Estimated by a model fitted to DFT

Within estimated HSE06, Be on Al's site next to Hf on Al's site in α-Al2O3 (R-3c) is found to have a binding energy (positive if they attract) (Be_Al(+1) + Hf_Al(+1) → Be_Al–Hf_Al(+2)) of 0.04 eV.
The (W_In + Sr_Ga) complex in monoclinic InGaZnO4 (P2/m) (an ordered alloy) was studied in ML-estimated HSE06, where its binding energy (positive if they attract) (Fermi level at the valence band's top) equals -0.06 eV.